Machine-learning estimates, not calculations

A vacant hafnium site next to an extra, interstitial oxygen atom in HfO2 (Pca21) was studied in ML-predicted HSE06, where its binding energy for v_Hf(-4) + O_i(-2) → v_Hf–O_i(-6) equals -0.18 eV.